| Crystal | Space group | Case | Theory | Remark | Result |
|---|---|---|---|---|---|
| Be5BaP4 | R3m | (11-20) surface | ML-r²SCAN | - | E_vac − E_VBM 4.02 eV |
| non-crystalline Si-Sb-S (40 at.% Sb and 16 at.% S, balance Si) | - | - | ML-r²SCAN+D3 | a learned potential made the glass | per-atom formation energy -0.07 eV per atom |
| GeTcO4 | I4_1md | - | ML-r²SCAN | - | predicted band gap 1.02 eV |
| GaSn3Ni12 | P4/mmm | - | ML-r²SCAN | - | predicted band gap 0.00 eV |
| Pd9Sn6Ni5CoFe | Pmc2_1 | - | ML-r²SCAN | - | predicted band gap 0.00 eV |
| a-Fe-Zr-Ni (34 at.% Zr and 7 at.% Ni, balance Fe) | - | - | ML-r²SCAN | a learned potential made the glass; the modulus is about 15% above a fully relaxed glass's | E 102 GPa |
| Sc2Ac2PbS7 | Cmc2_1 | - | ML-HSE | - | predicted band gap 2.38 eV |
| Al8Ga8CoMg7O32 | C2 | - | ML-r²SCAN | - | bulk modulus 199 GPa |
| Cu6TeWO12 | R3m | - | ML-r²SCAN+U | - | formation energy per atom -1.07 eV per atom |
| AmRa2K3O6 | C2/m | (0 1 0) surface, from the bulk band edges | ML-HSE | - | E_vac − E_VBM 3.36 eV |
| largely disordered Mg3Nb on top of a-Al2O3 | - | - | ML-r²SCAN | a learned potential made the glass | unrelaxed interfacial separation energy per unit area 2.41 J m-2 |
| BaLaSc | I4/mmm | - | ML-r²SCAN | - | bulk resistivity at room temperature 136 micro-ohm cm |
| ZrTe2/1L PtTe2 | - | - | ML-r²SCAN+rVV10 with HSE06 band edges | this method failed a lab check | electron Schottky barrier 0.88 eV |
| amorphous Mg46Si35Al19 oxide | - | - | ML-r²SCAN | a learned potential made the glass | predicted bandgap with tail states 4.15 eV |
| ordered RbSe0.25S0.75 | Cmmm | - | ML-HSE | - | predicted band gap 2.25 eV |
| ZrMnBr6 | P-31c | - | ML-r²SCAN+U+rVV10 and HSE06 | - | static ε_r 7.8 |
| PuP2S6 | P4_2/m | (1 1 0) surface | ML-r²SCAN | - | surface energy per unit area 0.17 J m-2 |
| ordered Mg0.5Zn0.5S | I-42d | (1 0 2) surface, from the bulk band edges | ML-r²SCAN+rVV10 | - | E_vac − E_VBM 6.59 eV |
| IrSn3La12Se8 | P-3m1 | - | ML-r²SCAN+rVV10 | - | plasma energy 2.01 eV |
| KHAs2O6 | C2/c | - | ML-HSE | - | predicted band gap 5.25 eV |
| Ni4O9P2 | P-1 | - | ML-r²SCAN+U | - | formation energy per atom -1.86 eV per atom |
| Sn2RuMg | Pmm2 | - | ML-r²SCAN | - | plasma energy 3.76 eV |
| K6YSbTe6 | I4/mmm | - | ML-HSE06+D3 | - | formation energy per atom -1.16 eV per atom |
| Ti4Sr3BaO12 | I4mm | hydrogen interstitial (H_{i}) | an ML model of the study of a defect (r²SCAN, against HSE06's band edges) | further charges may be stable | defect formation energy E_f (E_F at midgap, most favorable chemical potentials) 0.38 eV |